Estimated by a model fitted to DFT

{"formula": "polar orthorhombic HfO2", "case": "Mg on Hf's site next to interstitial Cr", "xc": "ML-predicted HSE06", "remark": "shallow levels aren't counted", "-2/-3 thermodynamic level below the CBM [eV]": 0.66}